Surrogate-model predictions for known or invented materials (not simulated directly):

Task: estimate the ML model of a dielectric-dependent hybrid+SOC result for the NaTaO$_{3}$/LaScO$_{3}$ heterojunction, strained to KTaO$_{3}$ (001) (remark: this method failed a lab check).
Answer: barrier height for holes going from NaTaO$_{3}$ to LaScO$_{3}$ -0.12 eV

Task: estimate the ML-r²SCAN with HSE06 band edges result for Mo on V's site in Li2VO2(AsO4) (P-1) (remark: further charges may be stable).
Answer: charge-state transition level (+1/0) referenced to the VBM 3.17 eV

Task: estimate the ML-r²SCAN+rVV10 result for Sn$_{3}$O$_{2}$ (C2).
Answer: estimated band gap E$_{g}$ 0.00 eV

Task: estimate the ML model of a dielectric-dependent hybrid+SOC result for the β-Al$_{0.5}$In$_{0.25}$Ga$_{1.25}$O$_{3}$/β-Al$_{1.25}$In$_{0.25}$Ga$_{0.5}$O$_{3}$ heterojunction, strained to β-Al$_{0.25}$Ga$_{1.75}$O$_{3}$ (010) (remark: this method failed a lab check).
Answer: barrier height for holes going from β-Al$_{0.5}$In$_{0.25}$Ga$_{1.25}$O$_{3}$ to β-Al$_{1.25}$In$_{0.25}$Ga$_{0.5}$O$_{3}$ 0.25 eV

Q: What does ML-r²SCAN+rVV10 with HSE06 band edges give for Mg on Y's site in Y3InS6 (R3) (in the growth that favours it most) (remark: further charges may be stable)?
A: The defect formation energy at mid-gap is 0.48 eV.

Q: What does ML-r²SCAN give for the interface between AuGa and AlN (0001)?
A: The interfacial energy γ is 1.65 J m-2.

Task: estimate the ML-HSE06+SOC result for AlAs0.5625Sb0.4375/In0.125Al0.875As0.6875Sb0.3125 on InAs(001) (remark: this method failed a lab check).
Answer: barrier height for electrons going from AlAs$_{0.5625}$Sb$_{0.4375}$ to In$_{0.125}$Al$_{0.875}$As$_{0.6875}$Sb$_{0.3125}$ 0.04 eV

Q: What does ML-r²SCAN+rVV10 give for Sr$_{2}$CaS$_{3}$ (P-3m1) (at 300 K)?
A: The monoisotopic lattice thermal conductivity is 8.8 W/mK.

Q: What does ML-r²SCAN+U give for Mn(SeO$_{3}$)$_{2}$ (P2$_{1}$/c) (at 300 K)?
A: The monoisotopic lattice thermal conductivity is 11.9 W/mK.

Task: estimate the ML-r²SCAN result for the interface between PdIn and Ge (111).
Answer: interfacial energy γ 0.60 J m-2

Task: estimate the ML-r²SCAN+rVV10 result for the trigonal CaMg$_{2}$N$_{2}$ (0001)/monoclinic In$_{2}$Ge$_{2}$O$_{7}$ (010) interface (remark: this method failed a lab check).
Answer: work of separation W$_{sep}$ 1.99 J m-2

Q: What does ML-r²SCAN give for the Ca_Ge + Ge_Ca antisite pair in CaPdZnGe$_{2}$ (I-4m2) (charge: 0)?
A: The energy cost of swapping two nearby atoms is 3.10 eV.

Task: estimate the ML-r²SCAN result for amorphous SiO2/HfO2 with an oxide layer of 50% Sr and 50% Y (remark: a learned potential made the glass; this method failed a lab check; the HfO2 is largely crystalline).
Answer: threshold voltage shift -0.839 V

Task: estimate the ML model of a learned potential result for amorphous As18Si7S75.
Answer: mass density (ρ) 2.31 g cm⁻³

Task: estimate the ML-r²SCAN result for TaGaC (001) (P2$_{1}$/m).
Answer: electron work function 4.02 eV

Task: estimate the ML-r²SCAN with HSE06 band edges result for the interface between V$_{3}$Pt and AlGaN$_{2}$ (10-10) (remark: this method failed a lab check).
Answer: electron barrier height 1.70 eV

Q: What does ML-HSE06+SOC give for the GaAs/GaSb$_{0.9375}$As$_{0.0625}$ heterojunction, strained to In$_{0.5625}$Ga$_{0.4375}$As (001) (remark: this method failed a lab check)?
A: The barrier height for electrons going from GaAs to GaAs$_{0.0625}$Sb$_{0.9375}$ is 0.61 eV.

Q: What does ML-r²SCAN+rVV10 give for a-Te$_{55}$Ge$_{33}$Se$_{12}$ (remark: a learned potential made the glass)?
A: The per-atom formation energy is 0.02 eV atom⁻¹.

Task: estimate the ML-r²SCAN+rVV10 result for Ba$_{2}$CdAs$_{2}$ (Cmc2$_{1}$) (remark: without LO-TO splitting).
Answer: highest optical phonon frequency at Γ 174 cm^-1

Q: What does ML-r²SCAN give for Ti$_{15}$VSi$_{16}$ (010) (Cm)?
A: The surface energy σ is 1.84 J m-2.

Task: estimate the ML model of a learned potential result for a-Te$_{53}$Si$_{41}$As$_{6}$.
Answer: mass density (ρ) 4.16 g cm⁻³

Task: estimate the ML-r²SCAN result for Na$_{2}$MgNb$_{4}$S$_{8}$ (101) (P2/m).
Answer: ionization energy 4.03 eV

Task: estimate the ML-HSE result for a $\mathrm{Ga_{Si}}$ center in AgGaSiSe$_{4}$ (I-4) (remark: further charges may be stable).
Answer: charge-state transition level (+1/0) referenced to the VBM 0.13 eV

Task: estimate the ML-r²SCAN+rVV10 result for amorphous Sn53Al23Y19Ga5 oxide (remark: a learned potential made the glass).
Answer: modulus of elasticity in tension 131 GPa

Q: What does ML-r²SCAN give for a $\mathrm{Vac_{Ti}}$ (q = 0) center in CuTiF$_{6}$ (P-1) (Ti-rich)?
A: The formation enthalpy is 15.24 eV.

Task: estimate the ML-r²SCAN+U result for Ta2V19Cr3O45 (F-43m).
Answer: formation energy from the elements -2.54 eV atom⁻¹

Task: estimate the ML-HSE06+SOC result for Si0.125Ge0.75Sn0.125/Si0.46875Ge0.53125 on Si(001) (remark: this method failed a lab check).
Answer: barrier height for holes going from Si$_{0.125}$Ge$_{0.75}$Sn$_{0.125}$ to Si$_{0.46875}$Ge$_{0.53125}$ 0.63 eV

Task: estimate the ML-r²SCAN result for a-HfO$_{2}$-Li$_{2}$O-B$_{2}$O$_{3}$ (molar ratio 86.4:9.1:4.5) (remark: a learned potential made the glass).
Answer: zero-frequency dielectric constant 17.1

Q: What does ML-r²SCAN+rVV10 give for Zr$_{80}$Sb$_{14}$As$_{6}$ metallic glass (remark: a learned potential made the glass)?
A: The modulus of elasticity in tension is 88 GPa.

Q: What does ML-GGA-PBEsol give for CaSc$_{2}$O$_{4}$ (100) (Fd-3m)?
A: The surface energy σ is 1.12 J m-2.

Q: What does ML-r²SCAN with HSE06 band edges give for the interface between NiSi and 3C-SiC (001) (remark: this method failed a lab check)?
A: The electron barrier height is 0.53 eV.

Q: What does ML-r²SCAN give for ZrTi$_{2}$O$_{5}$ (110) (C2/c) (from the bulk band edges)?
A: The ionization energy is 4.12 eV.